Estimates, from a fitted model

Columns: ML-estimated fundamental band gap [eV]; ML-estimated Debye temperature [K]; ML-estimated formation enthalpy per atom [eV/atom]
Ca₀.₄Sr₀.₆MoO₄: 4.35, 364, -2.67
CdSi₀.₆Sn₀.₄As₂ (space group #122): 0.91, 250, -0.17
BaDy₂S₃.₉₂Se₀.₀₈: 2.72, 271, -2.42
KGa₂CuSe₄: 1.76, 210, -0.84
Fe₀.₈Pd₀.₂Cl₂: 3.04, 206, -1.08
YFe₀.₁₅Cr₀.₈₅O₃: 2.43, 582, -3.14
H₂.₈₅Ti₀.₁₅N: 4.72, 388, -0.30
Ca₃Al₁₁B₆N₁₉: 4.85, 736, -1.45
PBr4.5Cl0.5: 2.86, 118, -0.43
CeB4Fe3O12: 2.43, 538, -2.49
Ta6VSb3O25: 3.47, 418, -2.52
La₅Cu₆.₂₃Sr₀.₁S₇O₄: 2.28, 317, -2.01
AsOsSe: 0.99, 392, -0.36
CsZnSbSe3: 1.86, 148, -0.79
ZrTe₅Bi₂: 0.28, 166, -0.48
Ag2GeS2.92Se0.08: 1.94, 209, -0.30